Surrogate-model predictions

compound & method & remark & work of separation [J/m²] \\
\hline
ZrS3(001)/IrF3(10-14) interface & ML-r2SCAN+rVV10 & - & 1.6 \\
Rh(100)/InTe(111) interface & ML-r2SCAN+rVV10 & - & 2.7 \\
HoTl(111)/B6O(10-11) interface & ML-r2SCAN+rVV10 & this method failed a lab check: work of separation & 3.2 \\
Cs2PtCl6(111)/SrMg2N2(0001) interface & ML-r2SCAN+rVV10 & - & 0.6 \\